Estimates, from a fitted model

Table. ML-estimated fundamental gap [electronvolts].
CsNa2As is 0.70
zinc aluminum gallium oxide ZnAl₁.₅₉Ga₀.₄₁O₄ is 6.01
Lu₀.₂Eu₀.₈PO₄ is 3.41
Pnma Zn2GeTe4 is 0.76
calcium cesium rubidium nitride CaCs₃.₉Rb₀.₁N₂ is 1.13
YbCo0.5Fe0.5O3 is 1.88
Ca3MgRuO6 is 1.06
Sr0.998K0.201Ce0.001V1.8O4 is 0.85
SnPS is 1.08
calcium aluminum iridium oxide Ca₈Al₂IrO₁₄ is 1.53
RbTbCdS3 is 3.13
samarium iridium manganese oxide Sm₃Ir₀.₄Mn₀.₆O₇ is 1.35
BeSiAsP is 1.78
cadmium zinc telluride Cd₀.₇Zn₀.₃Te is 1.70
barium scandium sulfide BaSc₂S₄ is 2.37
P21/m CuBiBrO2 is 1.71
Ba2CuS3 is 1.68
KYb0.2C0.8Te2 is 1.28
Ba₂O₀.₉Sc₀.₁Te is 2.60
KNa₅Ge₂S₇ is 3.20
sodium holmium bismuth sulfide Na₄HoBi₃S₈ is 1.29
Ba₀.₆Sr₀.₄As₂Se₃S₃ is 2.04
In0.18Ga0.82As is 1.15
RbCu₄O₀.₁₅S₂.₈₅ is 1.45